Surrogate-model predictions

rhombohedral bismuth telluride (0001) with a CsCl-type TmTl(100) overlayer; estimated r2SCAN+rVV10 (remark: this method failed a lab check: work of separation); work of interfacial separation 2.15 J/m^2
Fm-3m CoSi2(111) on Pm-3m ZrRu(100); estimated r2SCAN+rVV10; work of interfacial separation 4.75 J/m^2
P6/mmm LaCu2(0001) on P-3m1 Ti2O(0001); estimated r2SCAN+rVV10; work of interfacial separation 3.61 J/m^2
orthorhombic bismuth indate (010) with a cubic cadmium sulfide (110) overlayer; estimated r2SCAN+rVV10; work of interfacial separation 1.2 J/m^2